Surrogate-model predictions

* 2H-MoS2 (P63/mmc), Li on Mo's site next to Y on Mo's site: surrogate DFT-HSE06 E_b ((Li_Mo-Y_Mo)′ from Li_Mo^{×} + Y_Mo′, isolated defects minus complex) 1.16 eV
* beta-Si3N4, interstitial sodium neighboring a substitutional titanium impurity at the silicon site (Na_i–Ti_Si): ML-predicted DFT-HSE06 E_b (neutral defects, isolated defects minus complex) 2.58 eV
* 4H-SiC (P63mc, no. 186), substitutional magnesium impurity at the silicon site neighboring a substitutional aluminum impurity at the carbon site (Mg_Si–Al_C): ML-predicted DFT-HSE06 (remark: shallow levels aren't counted) (1−/2−) thermodynamic transition level below the conduction band edge 0.97 eV
* ZnSe (F-43m), Sc migration by the vacancy mechanism, zinc-blende, on Zn's site, paired with a vacancy of Zn, charge -1: ML-estimated DFT-r2SCAN migration barrier 1.44 eV
* fluorite-type CaF2, migration of the tantalum interstitial, q = +5: ML-estimated DFT-r2SCAN migration barrier 3.34 eV
* hexagonal La2O3, lanthanum vacancy neighboring a substitutional molybdenum impurity at the lanthanum site (V_La–Mo_La): surrogate DFT-HSE06 E_b (neutral defects, isolated defects minus complex) 6.03 eV
* antiferrodistortive SrTiO3, interstitial chlorine neighboring a substitutional cadmium impurity at the strontium site (Cl_i–Cd_Sr): ML-DFT-HSE06 E_b ((Cd_Sr-Cl_i)′ from Cd_Sr^{×} + Cl_i′, isolated defects minus complex) 0.25 eV
* cubic Sc2O3, scandium self-interstitial neighboring a substitutional lithium impurity at the scandium site (Sc_i–Li_Sc): ML-predicted DFT-HSE06 (remark: shallow levels aren't counted) (2+/1+) thermodynamic transition level above the valence band edge 0.28 eV
* m-HfO2, interstitial cobalt neighboring a substitutional zirconium impurity at the hafnium site (Co_i–Zr_Hf): ML-estimated DFT-HSE06 E_b ((Zr_Hf-Co_i)′′ from Zr_Hf′ + Co_i′, isolated defects minus complex) 0.15 eV
* gallium antimonide GaSb, interstitial fluorine neighboring a substitutional beryllium impurity at the gallium site (F_i–Be_Ga): estimated DFT-HSE06 E_b ((Be_Ga-F_i)^{×} from Be_Ga′ + F_i^{•}, isolated defects minus complex) 0.49 eV
* zinc telluride ZnTe, migration of the gallium interstitial, q = +1: estimated DFT-r2SCAN migration barrier 0.97 eV
* Si, migration of the arsenic interstitial, q = 0: estimated DFT-r2SCAN migration barrier 0.26 eV
* beta-Ga2O3, gallium vacancy neighboring a substitutional calcium impurity at the gallium site (V_Ga–Ca_Ga): ML-estimated DFT-HSE06 E_b ((Ca_Ga-V_Ga)^{×} from Ca_Ga′ + V_Ga^{•}, isolated defects minus complex) 0.91 eV
* gallium nitride GaN, substitutional niobium impurity at the gallium site neighboring a substitutional lithium impurity at the gallium site (Nb_Ga–Li_Ga): estimated DFT-HSE06 (remark: shallow levels aren't counted) (1+/0) thermodynamic transition level above the valence band edge 0.36 eV
* zircon-type ZrSiO4, migration of the iron interstitial, q = +2: ML-DFT-r2SCAN migration barrier 0.42 eV
* rutile SnO2 (P42/mnm), Cl on O's site next to interstitial K: ML-DFT-HSE06 E_b (neutral defects, isolated defects minus complex) -0.27 eV
* α-quartz SiO2 (P3221), As on Si's site next to Hf on Si's site: estimated DFT-HSE06 E_b (Fermi energy at the conduction band edge, isolated defects minus complex) 0.8 eV
* indium phosphide InP, migration of the tungsten interstitial, q = +3: surrogate DFT-r2SCAN migration barrier 1.57 eV
* magnesium oxide MgO, substitutional iron impurity at the magnesium site neighboring a substitutional iron impurity at the magnesium site (Fe_Mg–Fe_Mg): ML-DFT-HSE06 E_b (Fermi energy at the valence band edge, isolated defects minus complex) -1.34 eV
* InGaZnO4 (P2/m), I migration by the interstitial mechanism, ordered crystalline, charge +1: estimated DFT-HSE06 migration barrier 0.7 eV
* zircon-type HfSiO4, substitutional barium impurity at the silicon site neighboring a substitutional arsenic impurity at the silicon site (Ba_Si–As_Si): ML-predicted DFT-HSE06 (remark: shallow levels aren't counted) (1−/3−) thermodynamic transition level above the valence band edge 5.16 eV
* sapphire (Al2O3), substitutional phosphorus impurity at the oxygen site neighboring a substitutional magnesium impurity at the aluminum site (P_O–Mg_Al): surrogate DFT-HSE06 E_b (neutral defects, isolated defects minus complex) 2.62 eV
* ZnS (F-43m), Y migration by the interstitial mechanism, zinc-blende, charge +3: estimated DFT-HSE06 migration barrier 1.45 eV
* rhombohedral LaAlO3, substitutional titanium impurity at the aluminum site neighboring a substitutional sodium impurity at the aluminum site (Ti_Al–Na_Al): ML-DFT-HSE06 E_b ((Na_Al-Ti_Al)^{•} from Na_Al^{×} + Ti_Al^{•}, isolated defects minus complex) 0.26 eV
* cadmium telluride CdTe, migration of the silicon interstitial, q = 0: estimated DFT-r2SCAN migration barrier 0.55 eV
* Si2N2O (Cmc21), Zr on Si's site next to interstitial H: ML-DFT-HSE06 (remark: shallow levels aren't counted) (1−/3−) thermodynamic transition level below the conduction band edge 0.09 eV
* zinc-blende BN, substitutional fluorine impurity at the nitrogen site neighboring a substitutional carbon impurity at the nitrogen site (F_N–C_N): estimated DFT-HSE06 (remark: shallow levels aren't counted) (0/1−) thermodynamic transition level below the conduction band edge 1.18 eV
* diamond-cubic Ge (Fd-3m), In on Ge's site next to interstitial Ni: estimated DFT-HSE06 (remark: shallow levels aren't counted) (0/1−) thermodynamic transition level above the valence band edge 0.31 eV
* GaP (F-43m), N migration by the vacancy mechanism, zinc-blende, on P's site, paired with a vacancy of P, charge -1: ML-estimated DFT-r2SCAN migration barrier 2.62 eV
* cubic In2O3, interstitial nitrogen neighboring a substitutional calcium impurity at the indium site (N_i–Ca_In): ML-predicted DFT-HSE06 E_b ((Ca_In-N_i)^{×} from Ca_In′ + N_i^{•}, isolated defects minus complex) 0.94 eV
* zinc-blende SiGe (F-43m, no. 216), substitutional nitrogen impurity at the silicon site neighboring a substitutional boron impurity at the germanium site (N_Si–B_Ge), an ordered alloy: ML-estimated DFT-HSE06 E_b (neutral defects, isolated defects minus complex) 0.57 eV
* 2H-WS2 (P63/mmc), Se on S's site next to Si on W's site: ML-estimated DFT-HSE06 E_b ((Se_S-Si_W)^{×} from Se_S^{×} + Si_W^{×}, isolated defects minus complex) -0.06 eV